# Approximate values from a learned model for possibly hypothetical materials (not simulated directly)

rock salt-type NaF (110) with a CuAu (101) overlayer was studied in ML-r²SCAN+rVV10 with HSE06 band edges, where its n-SBH equals 3.90 eV. Within ML-r²SCAN, Co$_4$Si$_3$ (R-3) is found to have a formation energy of -0.34 eV atom⁻¹. Ba$_{0.5}$Sr$_{0.5}$Zr$_{0.25}$Hf$_{0.75}$O$_3$/KTaO$_3$ on a (001) BiScO$_3$ substrate was studied in an ML model of a dielectric-dependent hybrid with spin–orbit coupling (remark: this method failed a lab check), where its conduction band step from Ba$_{0.5}$Sr$_{0.5}$Zr$_{0.25}$Hf$_{0.75}$O$_3$ to KTaO$_3$ equals -1.87 eV. CsRbCaSiSe$_4$ (P-1) was studied in ML-r²SCAN, where its K$_0$ equals 19.2 GPa. Ag16Be7MnGe8S32 (I-4) was studied in ML-DD-r²SCANH with spin-orbit coupling, where its estimated energy band gap equals 2.67 eV. Within ML-r²SCAN+rVV10, a two-layer VOsSe$_4$ slab (remark: this method failed a lab check) is found to have an ideal work of separation of 0.369 J/m^2. Within ML-HSE06, PbSnO$_4$ (P2/c) is found to have an estimated energy band gap of 1.64 eV. rhombohedral oxyfluoride-type YOF (0001) with a Bi (0001) overlayer was studied in ML-r²SCAN+rVV10 (remark: this method failed a lab check), where its work of separation W$_{sep}$ equals 0.24 J/m^2.